Estimates, from a fitted model

compound | ML-estimated formation enthalpy [eV per atom]
HgDyCl<sub>5</sub>: -1.79
Cr0.56Ru0.44: 0.02
Rb11O3: -0.70
CaGd: -0.05
CoPO<sub>3</sub>: -2.03
PtTa: -0.65
SnTlBr<sub>3</sub>: -0.89
aluminum oxyfluoride (#166): -3.73
Cu<sub>4</sub>Ca: -0.10
P-1 La2Se2O9: -2.21
ytterbium disilicide (#180): -0.56
CuNb: 0.01
CdBr: -0.80
Sn<sub>2</sub>K: -0.26
HgSe<sub>0.53</sub>S<sub>0.47</sub>: -0.23
CrPH<sub>5</sub>CO<sub>4</sub>F: -1.37